Approximate values from a learned model

ML-HSE run on InMnNbO6(10-12) (P-31c), from the bulk band edges finished: ionisation energy = 8.42 eV